Surrogate-model predictions

| Crystal | Space group | System | Functional | Result |
|---|---|---|---|---|
| orthorhombic Si2N2O | - | Mn interstitial next to the S_O substitutional defect | ML-estimated HSE06 | binding energy of the pair in charge state +2 0.53 eV |
| cuprite Cu2O | - | nearest-neighbor pair of In replacing a Cu atom and substitutional Hf on the Cu sublattice | estimated HSE06 | energy gain upon Hf_Cu(0) + In_Cu(0) → Hf_Cu–In_Cu(0) 0.33 eV |
| monoclinic HfO2 | - | O at an interstitial site as a nearest neighbour of an extra Co atom between lattice sites | ML-predicted HSE06 | charge-neutral pair binding energy 3.4 eV |
| θ-Al2O3 | C2/m | W_Al-W_Al pair | surrogate HSE06 | binding energy (positive if they attract) (between neutral defects) 0.7 eV |
| 4H-SiC | - | Au_Si-Ga_Si pair | ML-HSE06 | energy lowering upon pairing, Au_Si(-2) + Ga_Si(-1) → Au_Si–Ga_Si(-3) -0.72 eV |
| alpha-Ge | - | interstitial C adjacent to the Al_Ge substitutional defect | ML-estimated HSE06 | charge-neutral pair binding energy 1.07 eV |
| 2H-WSe2 | - | Li on W's site next to Ti on W's site | ML-predicted HSE06 | binding energy associated with Li_W(-1) + Ti_W(-2) → Li_W–Ti_W(-3) -0.18 eV |
| wurtzite BeO | P63mc | Te at an O site beside Hf at a Be site | ML-estimated HSE06 | binding energy with the Fermi level at the conduction band's bottom 1.26 eV |
| α-quartz SiO2 | - | complex of Zn on the Si site and an extra, interstitial F atom | ML-predicted HSE06 | binding energy (Fermi level at mid-gap) -1.02 eV |
| Hf0.5Zr0.5O2 in hafnia's polar orthorhombic form, with Hf and Zr in alternate (001) planes | - | Cd_Hf-Te_O complex | surrogate HSE06 | complex binding energy for total charge 0 1.83 eV |
| wurtzite AlN | - | As on Al's site next to Zn on Al's site | surrogate HSE06 | binding energy when E_F lies at the valence band's top 0.16 eV |
| β-Si3N4 | P63/m | Ge-on-Si substitution immediately neighbouring Br occupying one N site | estimated HSE06 | binding energy for Br_N(0) + Ge_Si(-2) → Br_N–Ge_Si(-2) 1.39 eV |
| rhombohedral LaAlO3 | - | complex of C occupying one O site and Zr at a site normally held by Al at nearest-neighbour separation | surrogate HSE06 | charge-conserving binding energy for C_O(+6) + Zr_Al(+1) → C_O–Zr_Al(+7) -1.06 eV |
| zinc-blende SiGe | - | nearest-neighbor pair of an oxygen interstitial and scandium on the germanium site, an ordered alloy | ML-predicted HSE06 | binding energy for all-neutral constituents 0.53 eV |
| C | Fd-3m | silicon in place of one carbon atom beside antimony substituting for carbon | surrogate HSE06 | fixed-charge binding energy (q = +2) -2.53 eV |
| zinc-blende ZnTe | - | Sc on Zn's site next to Y on Zn's site | surrogate HSE06 | charge-neutral pair binding energy 0.77 eV |
| cubic Y2O3 | - | N substituting for O and the Cl-on-O substitution on neighbouring sites | ML-estimated HSE06 | binding energy (positive if they attract) (Cl_O(+1) + N_O(+4) → Cl_O–N_O(+5)) -0.53 eV |
| zinc-blende GaSb | - | N on Sb's site next to interstitial Sb | ML-HSE06 | binding energy (positive if they attract) (N_Sb(0) + Sb_i(0) → N_Sb–Sb_i(0)) 0.89 eV |
| rutile SnO2 | - | Sb on Sn's site next to interstitial Na | ML-predicted HSE06 | binding energy evaluated at the conduction band's bottom -0.36 eV |
| wurtzite GaN | - | Sr at a Ga site beside Cd replacing a Ga atom | surrogate HSE06 | energy gain upon Cd_Ga(-1) + Sr_Ga(-1) → Cd_Ga–Sr_Ga(-2) -0.48 eV |
| monoclinic ZrO2 | - | nearest-neighbour pair of W substituting for Zr and P substituting for O | ML-estimated HSE06 | E_B (neutral) 2.21 eV |
| zinc-blende GaAs | - | Zn substituting for Ga next to a single Ag atom replacing Ga | ML-estimated HSE06 | binding energy (positive if they attract) (Fermi level at the conduction band's bottom) -0.58 eV |
| bixbyite In2O3 | Ia-3 | nearest-neighbor pair of a K_i interstitial and substitutional Li on the In sublattice | ML-HSE06 | binding energy for E_F pinned at mid-gap 1.49 eV |
| hexagonal BN | - | complex of one Sb atom in place of a host B atom and Mg on the B sublattice at nearest-neighbour separation | estimated HSE06 | pair binding energy for a Fermi level at the valence band's top 0.14 eV |